ML estimates for materials that may not exist (not calculations):

formula; symmetry; case; theory; frequency below which heat is carried (90%) [cm-1]
ZnZr₂O₁₀P₂; #14; T/K = 300; ML-r2SCAN+U; 228
AlMgNaAs₂; #10; T/K = 300; ML-r²SCAN; 176